Q: What does ML-HSE06 hybrid DFT give for the (001) surface of Cs2WO4 [Pnma] (from the bulk band edges)?
A: The ionization potential is 6.95 eV.

Q: What does ML-HSE06 hybrid DFT give for BaB$_{4}$O$_{7}$ (010) [#31] (from the bulk band edges)?
A: The ionization potential is 7.54 eV.

Q: What does ML-HSE06 hybrid DFT give for the (131) surface of RbLa2CuSe4 [Cmcm] (from the bulk band edges)?
A: The ionization potential is 4.87 eV.

Q: What does ML-HSE06 hybrid DFT give for Cs$_{3}$Sr$_{6}$NbBr$_{3}$Cl$_{15}$ (001) [#14] (from the bulk band edges)?
A: The ionization potential is 5.02 eV.

Task: estimate the ML-HSE06 hybrid DFT result for K$_{2}$Mg$_{2}$NiH$_{6}$ (110) [#62] (from the bulk band edges).
Answer: ionization potential 3.15 eV

Q: What does ML-r2SCAN meta-GGA give for sodalite-type Cd$_{4}$Al$_{6}$O$_{12}$S (110) (from the bulk band edges)?
A: The ionization potential is 7.45 eV.

Task: estimate the ML-r2SCAN+rVV10 result for the (100) surface of SrO [Pbcm] (from the bulk band edges).
Answer: ionization potential 3.68 eV

Q: What does ML-r2SCAN meta-GGA give for Sm$_{2}$SiO$_{5}$ (310) [#36] (from the bulk band edges) (remark: 4f levels left out)?
A: The ionization potential is 6.61 eV.

Task: estimate the ML-HSE06 hybrid DFT result for the (0001) surface of Ca2TeI2 [R-3m] (from the bulk band edges).
Answer: ionization potential 6.41 eV

Q: What does ML-r2SCAN meta-GGA give for the (11-2) surface of Ge2N [P21/c] (from the bulk band edges)?
A: The ionization potential is 4.69 eV.

Q: What does ML-HSE06 hybrid DFT give for Ga$_{2}$SbP (001) [#122] (from the bulk band edges)?
A: The ionization potential is 4.89 eV.

Q: What does ML-r2SCAN meta-GGA give for the (001) surface of CaGdAlO4 [Aem2] (from the bulk band edges)?
A: The ionization potential is 4.90 eV.

Task: estimate the ML-r2SCAN+rVV10 result for BaScAgSe$_{2}$S (110) [#63] (from the bulk band edges).
Answer: ionization potential 4.95 eV

Task: estimate the ML-HSE06 hybrid DFT result for AlNbMoO$_{7}$ (100) [#62] (from the bulk band edges).
Answer: ionization potential 9.72 eV

Task: estimate the ML-r2SCAN meta-GGA result for Zn$_{5}$Ga$_{3}$B$_{2}$Rh$_{5}$O$_{20}$ (001) [#74] (from the bulk band edges).
Answer: ionization potential 5.41 eV

Task: estimate the ML-r2SCAN meta-GGA result for the (101) surface of KSbS3 [P21] (from the bulk band edges).
Answer: ionization potential 5.24 eV

Task: estimate the ML-HSE06 hybrid DFT result for the (211) surface of Rb2WS4 [Pnma] (from the bulk band edges).
Answer: ionization potential 6.03 eV

Q: What does ML-HSE06 hybrid DFT give for ScMoO$_{4}$ (110) [#63] (from the bulk band edges)?
A: The ionization potential is 6.61 eV.

Q: What does ML-r2SCAN+U give for the (010) surface of MgFeO2 [Fddd] (from the bulk band edges)?
A: The ionization potential is 3.76 eV.

Q: What does ML-HSE06 hybrid DFT give for AgInTeS (010) [#9] (from the bulk band edges)?
A: The ionization potential is 5.82 eV.

Task: estimate the ML-r2SCAN+U result for NiGeO$_{3}$ (0001) [#148] (from the bulk band edges).
Answer: ionization potential 5.80 eV

Task: estimate the ML-HSE06 hybrid DFT result for Zn$_{14}$InGa$_{3}$O$_{20}$ (10$\bar{1}$) [#11] (from the bulk band edges).
Answer: ionization potential 6.81 eV

Task: estimate the ML-r2SCAN meta-GGA result for BiAlB$_{2}$O$_{6}$ (001) [#15] (from the bulk band edges).
Answer: ionization potential 6.04 eV

Task: estimate the ML-r2SCAN meta-GGA result for CaNa$_{2}$S$_{2}$ (0001) [#164] (from the bulk band edges).
Answer: ionization potential 3.54 eV

Task: estimate the ML-r2SCAN meta-GGA result for PdYF$_{6}$ (10$\bar{1}$) [#2] (from the bulk band edges).
Answer: ionization potential 7.83 eV

Task: estimate the ML-HSE06 hybrid DFT result for ZnNiF$_{6}$ (0001) [#148] (from the bulk band edges).
Answer: ionization potential 11.64 eV

Q: What does ML-r2SCAN meta-GGA give for the (102) surface of Sr4GeN4 [P21/c] (from the bulk band edges)?
A: The ionization potential is 2.53 eV.

Q: What does ML-r2SCAN meta-GGA give for Cu$_{2}$GaO$_{2}$N (010) [#36] (from the bulk band edges)?
A: The ionization potential is 5.74 eV.

Q: What does ML-r2SCAN meta-GGA give for the (10-10) surface of Ce3BeCrS7 [P63] (from the bulk band edges)?
A: The ionization potential is 4.10 eV.

Q: What does ML-HSE06 hybrid DFT give for the (100) surface of Ac5Ir2O12 [C2/m] (from the bulk band edges)?
A: The ionization potential is 3.01 eV.

Task: estimate the ML-r2SCAN meta-GGA result for the (001) surface of Ta2O5 [I41/amd] (from the bulk band edges).
Answer: ionization potential 8.15 eV

Task: estimate the ML-HSE06 hybrid DFT result for ScInO$_{3}$ (111) [#15] (from the bulk band edges).
Answer: ionization potential 7.41 eV